Rough figures, taken from calculations and perturbed at random.

Q: What is the approximate r2SCAN lowest obtained energy ΔE_min at 3.56 Å defect spacing and charge +1, measured from the closest-pair configuration for F_O-La_Al in sapphire (Al₂O₃)? A: 0.41 eV.
Based on approximate PBE0, the metastable (0/+1) CTL above the VBM for Li_Al-Y_Al in wurtzite AlN (No. 186) (remark: the host may rearrange around Li_Al–Y_Al(+1)) is estimated at 1.36 eV.
Approximate r2SCAN+rVV10 with HSE06 band edges puts the barrier height for electrons going from TmNiSb to PrAlO₃ for the rhombohedral PrAlO₃ (101̄4)/half-Heusler TmNiSb (110) heterojunction (remark: 4f levels left out) at about 1.3 eV.
[approximate r2SCAN+rVV10] The work of separation for a trigonal Se (101̄0)/tetragonal BPO₄ (100) stack is about 0.00 J m-2.
The value we adopt for the approximate r2SCAN association energy (Mg_Ga⁻¹ + V_Ga⁰ ⇌ (Mg_Ga–V_Ga)⁻¹, positive means attraction) of Mg_Ga-V_Ga in 3C-GaP (remark: Mg_Ga–v_Ga(-1) can rearrange into a lower defect; Mg_Ga–v_Ga can rearrange into a lower defect; v_Ga can rearrange into a lower defect) is 0.90 eV.
